| Formula | Symmetry | Method | Estimated VBM–CBM gap [eV] |
|---|---|---|---|
| Sr$_{3}$Zn$_{2}$InCu$_{2}$Sn$_{6}$As$_{2}$ | P$\bar{3}$m1, #164 | ML-DFT-HSE06 | 0.0 |
| Sc17BiMo3O36 | P-4 | ML-DFT-HSE06 | 2.6 |
| Ce$_{2}$Re$_{6}$Mo$_{5}$C$_{6}$ (cerium rhenium molybdenum carbide) | R3, #146 | ML-DFT-HSE06 | 0.0 |
| Ba$_{2}$In$_{3}$Bi$_{2}$ intermetallic | C2/m, #12 | ML-DFT-HSE06 | 0.0 |
| Li3Sc2Ni2Mn3Sb5 | Imm2 | ML-DFT-HSE06 | 0.1 |
| NaAg$_{2}$CuHf$_{2}$O$_{6}$ | Cc, #9 | ML-DFT-HSE06 | 3.0 |
| Sr$_{3}$Lu$_{4}$O$_{9}$ (strontium lutetium oxide) | R3, #146 | an ML model of an optimally tuned hybrid with spin-orbit coupling | 5.7 |
| Sr$_{2}$AgBiS$_{4}$ (strontium silver bismuth sulfide) | P2/m, #10 | ML-DFT-HSE06 | 1.7 |
| Rb3CeIn2Se6 | C2/m | ML-DFT-HSE06 | 1.7 |
| Ba$_{3}$HgTe$_{4}$ (barium mercury telluride) | P$\bar{4}$3m, #215 | ML-DD-r²SCANH with spin-orbit coupling | 1.7 |
| CsKLi$_{4}$Se$_{2}$Te | P4/nmm, #129 | ML-HSEsol | 3.1 |
| LiCdPS$_{4}$ | I$\bar{4}$, #82 | ML-DD-r²SCANH with spin-orbit coupling | 4.5 |